Machine-learning estimates, not calculations

zirconium monogermanide (110) covered by Cr3C(011)
functional: estimated r2SCAN+rVV10
work of separation W_sep: 3.89 J/m^2